Estimated by a model fitted to DFT

At the ML-estimated r2SCAN+rVV10 level, a RbSmO2 (0001) [R-3m]/CdBr2 (0001) [P6_3mc] stack shows a work per unit area to separate the interface into two free surfaces of 0.26 J/m².

According to ML-estimated r2SCAN+rVV10, a CoSi2 (110) [Fm-3m]/LaZn5 (0001) [P6/mmm] stack has a work per unit area to separate the interface into two free surfaces of 2.69 J/m².

At the ML-estimated r2SCAN+rVV10 level, P63/mmc Ta2AlC(0001) on P21/c Pt5Se4(001) shows a work per unit area to separate the interface into two free surfaces of 3.12 J/m².

At the ML-estimated r2SCAN+rVV10 level, a Nb3Si (100) [P4_2/n]/Tl (10-10) [P6_3/mmc] stack shows a work per unit area to separate the interface into two free surfaces of 1.87 J/m².

According to ML-estimated r2SCAN+rVV10, a TaNi2 (001) [I4/mmm]/ZrTe3 (001) [P2_1/m] stack has a work per unit area to separate the interface into two free surfaces of 1.75 J/m².

At the ML-estimated r2SCAN+rVV10 level, Fm-3m LaTe(100) on P21/c Ba3P14(010) (remark: this method failed a lab check: work of separation) shows a work per unit area to separate the interface into two free surfaces of 0.89 J/m².

At the ML-estimated r2SCAN+rVV10 level, a Bi2In4S9 (001) [P2_1/m]/Bi2Al4O9 (010) [Pbam] stack shows a work per unit area to separate the interface into two free surfaces of 0.38 J/m².

At the ML-estimated r2SCAN+rVV10 level, a TaSi2 (10-11) [P6_422]/RbHoSe2 (11-20) [R-3m] stack (remark: this method failed a lab check: work of separation) shows a work per unit area to separate the interface into two free surfaces of 1.13 J/m².